A fitted model's guesses for real and hypothetical materials (not simulated directly).

Crystal	Symmetry	Case	Functional	Remark	(+/0) CTL above the VBM [eV]
monoclinic Cs5BiCr4O16	C2/c, No. 15	point defect Bi_Cs	ML-r2SCAN with HSE06 band edges	further charges may be stable	3.07
hexagonal Cs5Ac3La2S10	P63/mmc, No. 194	point defect Ac_i	ML-DD-RSH-CAM	further charges may be stable	3.96
tetragonal Ba3TiS5	I4/mcm, No. 140	point defect F_S	ML-HSE06	further charges may be stable	2.13
orthorhombic Sc2S3	Fddd, No. 70	point defect F_S	ML-DD-RSH-CAM	further charges may be stable	2.30
tetragonal MgCaO2	I41/amd, No. 141	point defect Br_O	ML-HSE06	further charges may be stable	5.71
triclinic C10H6N2O4	P-1, No. 2	point defect Cl_O	ML-HSE06	further charges may be stable	0.54
alphaII-VO(PO4)	-	point defect H_i	ML-HSE06	further charges may be stable	1.83
monoclinic Sr3AsP	P21/c, No. 14	point defect P_Sr	ML-HSE06	further charges may be stable	0.87
monoclinic RuPS	P21/c, No. 14	point defect Cl_S	ML-DD-RSH-CAM	further charges may be stable	0.51
orthorhombic RbNdMo2O8	Pbcn, No. 60	point defect H_i	ML-r2SCAN with HSE06 band edges	further charges may be stable; 4f levels left out	3.86
tetragonal Li2HgSnTe4	I-42m, No. 121	point defect Mg_Li	ML-HSE06	further charges may be stable	1.24
GaSnNbO6	I-4	O vacancy	ML-DD-RSH-CAM	further charges may be stable	4.17
NaPbB5O9	P21/c	interstitial B	ML-HSE06	further charges may be stable	4.03
Ag2Zn3F8	C2/m	Al on Zn's site	ML-HSE06	further charges may be stable	3.57
monoclinic MgIn2F8	P21/c, No. 14	point defect In_Mg	ML-r2SCAN with HSE06 band edges	further charges may be stable	5.67
BiPO4	P21/m	Sn on Bi's site	ML-HSE06	further charges may be stable	2.06